Estimated by a model fitted to DFT

## LaS(100) on Co2Si(001)
ML-r2SCAN+rVV10 results
work of separation: 2.33 J m⁻²